Formula & Symmetry & Case & Theory & Remark & Result \\
\hline
BeCu deposited on GaN(000-1) & - & - & ML-r2SCAN with HSE06 band edges & this method failed a lab check & n-type Schottky barrier height 1.19 eV \\
Ba3Si2P4 & P21/c & - & ML-r2SCAN+rVV10 & - & conduction-band effective mass 0.60 m₀ \\
α-lithium orthoborate & - & Ir replacing Li (IrLi) & ML-DFT-HSE06 & further charges may be stable & (1+/0) defect level above the top of the valence band 3.50 eV \\
MnKSeS2 & P2/m & - & ML-r2SCAN+rVV10 & - & enthalpy of formation -0.89 eV per atom \\
Cu15Co2Ti2 & R-3m & - & ML-DFT-r2SCAN & - & shear modulus 61 GPa \\
Y2CoPd3 & Amm2 & (013) surface & ML-r2SCAN+rVV10 & - & E_surf 1.65 J/m² \\
α-SrTa2O6(001) on top of cubic ZnSe(110) & - & - & ML-r2SCAN+rVV10 with HSE06 band edges & - & band offset VBM(SrTa2O6) − VBM(ZnSe) -2.76 eV \\
Ir3MgLa2As4 & Fddd & - & ML-DFT-r2SCAN & - & bulk modulus 124 GPa \\